* interface of GaSb0.1875P0.8125 with Ga0.25Al0.75As, pseudomorphic on AlAs0.9375P0.0625(001): ML-HSE06 + spin-orbit coupling (remark: this method failed a lab check) valence band lineup (GaP0.8125Sb0.1875 measured from Al0.75Ga0.25As) 0.45 eV
* interface of Al0.375Ga0.625As0.1875Sb0.8125 with Al0.1875In0.8125As, pseudomorphic on GaAs(110): ML-HSE06 + spin-orbit coupling (remark: this method failed a lab check) valence band lineup (Al0.375Ga0.625As0.1875Sb0.8125 measured from In0.8125Al0.1875As) 0.62 eV
* InAs/In0.25Al0.1875Ga0.5625As0.6875Sb0.3125 on In0.75Al0.25As(001): ML-HSE06 + spin-orbit coupling (remark: this method failed a lab check) valence band lineup (InAs measured from In0.25Al0.1875Ga0.5625As0.6875Sb0.3125) -0.17 eV
* interface of Ga0.4375Al0.5625Sb with In0.75Al0.25As0.9375P0.0625, pseudomorphic on GaSb(001): ML-HSE06 + spin-orbit coupling (remark: this method failed a lab check) valence band lineup (Al0.5625Ga0.4375Sb measured from In0.75Al0.25As0.9375P0.0625) 0.42 eV